# Machine-learning estimates (not simulated directly)

ML-r2SCAN with hybrid band edges gives amorphous Mg$_{2}$Lu$_{2}$O$_{5}$ on a GaAs substrate (remark: a learned potential made the glass; this method failed a lab check) a conduction band offset (Mg$_{2}$Lu$_{2}$O$_{5}$ relative to GaAs) of 1.8 eV.